Learned estimates of DFT results for known or invented materials (not first-principles results).

According to ML-PBEsol, RbNpO2(CO3) in Pmn21 has an ε_∞ of 3.20.
At the ML-r²SCAN level, Ca4LaAsTe4 in I4/m shows a r2SCAN high-frequency relative permittivity of 7.02.
At the ML-r²SCAN level, La2OS2 in Ibam shows an ε_∞ of 5.85.
According to ML-r²SCAN, Ba5P8 in C2/m has an ε_∞ of 8.4.